Crystal  Symmetry  Case  Method  Remark  Result
amorphous SiScLaTaOx (Si:Sc:La:Ta = 38:24:20:18)  -  -  an ML model of a learned potential  -  density ρ 4.7 g/cc
Sr₂SmIrSe₆ (strontium samarium iridium selenide)  P2₁/c  -  ML-DFT-r2SCAN  4f levels left out  estimated energy gap 0.2 eV
Ir(111) on PtCoO2(01−12) (delafossite structure)  -  -  ML-r²SCAN+rVV10  this method failed a lab check  interface separation energy 2.5 J/m^2
cubic TaIr₃(100) covered by cubic NdPt₂(100), coincidence cell 2  -  -  ML-r²SCAN+rVV10  this method failed a lab check  work of separation per unit area 4.3 J/m^2
Nb₄SnB₂S(112) surface  Pmmm  -  ML-DFT-r2SCAN  -  workfunction 3.8 eV
Pb(001) bonded to CaCO₃(101̄4)  -  -  ML-r²SCAN+rVV10  this method failed a lab check  interface separation energy 0.3 J/m^2
Cd2ZnS3  Imm2  -  ML-G0W0 with spin-orbit coupling  -  estimated energy gap 2.6 eV
BaYCuSeS₂  Cmcm  -  ML-DFT-r2SCAN  -  effective mass of a hole (m*h) 0.9 m_0
amorphous Al53La33Sb14 oxide  -  -  ML-DFT-HSE06  a learned potential made the glass  estimated band gap Eg including band-tail states 4.9 eV
InₓGa₁₋ₓP (x = 0.1875)/AlAs heterostructure on a (001) GaAs substrate  -  -  ML-HSE06+SOC  this method failed a lab check  valence band discontinuity ΔEv (positive if higher in In₀.₁₈₇₅Ga₀.₈₁₂₅P) 0.2 eV
amorphous Se57Pb43 oxide  -  -  ML-r²SCAN+rVV10  a learned potential made the glass  energy of formation from the elements -1.2 eV per atom
MgZn2Ag6I12  Cmce  -  ML-r²SCAN+rVV10  -  effective mass of a hole (m*h) 1.5 m_0
Ti₃Au₃C₂ (titanium gold carbide)  P6₃/mmc  (213̄0) surface  ML-BEEF-vdW, on RPBE's structures  -  BEEF-vdW-computed energy of adsorption for CH₃ 0.1 eV
monoclinic YTaO₄(111̄)/cubic CaF₂(110) heterostructure, coincidence cell 2  -  -  ML-r²SCAN+rVV10 with HSE06 band edges  -  valence band discontinuity ΔEv (positive if higher in YTaO₄) 2.4 eV
HfMo2 on InAlAs2(001)  -  -  ML-r²SCAN with HSE06 band edges  this method failed a lab check  electron Schottky barrier 0.5 eV
beta-ZnB₄O₇  -  -  ML-DFT-r2SCAN  -  optical dielectric constant 3.1
amorphous SiO₂/HfO₂ stack with an oxide layer whose cations are 75% indium and 25% thorium  -  -  ML-DFT-r2SCAN  a learned potential made the glass; this method failed a lab check; the HfO2 is largely crystalline  ΔVth -0.16 V
rhombohedral LiNbO₃(112̄0) covered by hexagonal C(0001)  -  -  ML-r²SCAN+rVV10  this method failed a lab check  work of separation per unit area 0.3 J/m^2
perovskite BiInO₃  Pna2₁  carbon substituting for oxygen (C_O)  ML-r²SCAN with HSE06 band edges  further charges may be stable  (+1/0) thermodynamic transition level above the valence band edge 2.0 eV
Ba₄CeRh₃O₁₂ (barium cerium rhodium oxide)  P4/n  -  ML-DFT-r2SCAN  -  formation energy -2.3 eV per atom
Fe₅O₇(OH)  P6₃mc  -  ML-DFT-r2SCAN  without LO-TO splitting  top zone-centre optical mode 2569 1/cm
Mg5Au6  Immm  -  ML-DFT-r2SCAN  -  formation energy -0.5 eV per atom
SnTi₂S₂(PS₄)₂  P2₁/c  -  ML-r²SCAN+U  -  electron band mass 4 m_0
β-AlGaO₃/β-(AlₓIn₁₋ₓ)₂O₃ (x = 0.75) heterostructure on a (2̄01) β-AlIn₀.₂₅Ga₀.₇₅O₃ substrate  -  -  an ML model of a dielectric-dependent hybrid+SOC  this method failed a lab check  valence band discontinuity ΔEv (positive if higher in β-AlGaO₃) -0.2 eV
BeSiBiP  Cc  bismuth interstitial (Biᵢ)  ML-DFT-HSE06  further charges may be stable  (+1/0) thermodynamic transition level above the valence band edge 0.6 eV
tetragonal Th₂N₂Te(101) covered by cubic LiGa(110), coincidence cell 2  -  -  ML-r²SCAN+rVV10  this method failed a lab check  work of separation per unit area 0.9 J/m^2
B₂O₂S(201) surface  C2  -  an ML model of the study of adsorption in HSE06 (starting from r²SCAN's structures)  -  energy of hydrogen adsorption with the Heyd–Scuseria–Ernzerhof (HSE06) functional 0.9 eV
ScFeSnPtO₆  P3  -  ML-DFT-HSE06  -  estimated energy gap 2.2 eV
Ca₂PbZr₃O₉ (calcium lead zirconium oxide)  Pnma  (100) surface  ML-DFT-r2SCAN  -  surface energy 1.1 J/m^2
ThPtSi (thorium platinum silicide)  Pnma  neutral platinum vacancy (V_Pt), platinum-rich environment  ML-DFT-r2SCAN  -  ΔEf 3.0 eV
Pt(001) bonded to PbF₂(111)  -  -  ML-r²SCAN+rVV10 with HSE06 band edges  -  electron Schottky barrier 3.2 eV
C₂₈H₂₈Cu₂I₂N₆Al₂(011̄) surface  P1̄  from the bulk band edges  ML-r²SCAN+rVV10  -  E_vac − E_VBM 4.6 eV